Machine-learning estimates, not calculations

1. TaB(111)/Cr3Si(100) junction: estimated r2SCAN+rVV10 separation work 4.78 J m⁻²
2. Mo(110)/Ca3SiO(110) junction: estimated r2SCAN+rVV10 (remark: this method failed a lab check: work of separation) separation work 1.97 J m⁻²